Predictions of a model fitted to DFT for possibly hypothetical materials (not simulated directly)

ML-r2SCAN run on a-Sn9Ge38Sb53 (at.%) (remark: a learned potential made the glass) finished: static dielectric constant = 34.7